1. Y2UAg4Pt5Rh [C2, monoclinic]: ML-r2SCAN width of hyperbolic range 0.000 eV
2. LaYMgSb4Ir3 [P-4m2, tetragonal]: ML-r2SCAN width of hyperbolic range 0.000 eV
3. Hf2Pt3 [I4/mmm, tetragonal]: ML-r2SCAN width of hyperbolic range 0.000 eV
4. NbV3Os2O12 [P2/c, monoclinic]: ML-r2SCAN width of hyperbolic range 0.000 eV
5. TaNbGaC [P-3m1]: ML-r2SCAN width of hyperbolic range 0.000 eV
6. Ba2InAl7 [P-4m2, tetragonal]: ML-r2SCAN width of hyperbolic range 0.019 eV
7. Pd3Zn2Al [P-3m1, trigonal]: ML-r2SCAN width of hyperbolic range 0.000 eV
8. TiCo2Rh [P4/mmm]: ML-r2SCAN width of hyperbolic range 0.000 eV
9. ScTi3Zn2N6 [C2/m]: ML-r2SCAN width of hyperbolic range 0.029 eV
10. Co9Si2GeN12 [P-4m2, tetragonal]: ML-r2SCAN width of hyperbolic range 0.000 eV
11. SrZn6Al4 [P-6m2, hexagonal]: ML-r2SCAN width of hyperbolic range 0.000 eV
12. BaPdPt [Cmcm, orthorhombic]: ML-r2SCAN width of hyperbolic range 0.000 eV